Estimates, from a fitted model

# ML-estimated Debye temperature [K]; ML-estimated highest phonon frequency [wavenumbers]; ML-estimated thermal conductivity [W/mK]
Ba₅Ga₄Bi₅ 154 182 1.0
Mn₀.₁₄₅Al₀.₆Ti₀.₄Se₂ 229 402 1.5
K₂AuAs 159 223 1.1
Nb₂₀.₄Ni₀.₃Ge₃.₉Ru₅.₄ 406 297 13
TiWNi₆ 434 286 30
SrFeBi [F-43m, #216] 189 204 1.8
Co₀.₄₄Mn₁.₅₆CrGa 411 292 10
Ce₂Ga₁₂FePd₄ 277 254 15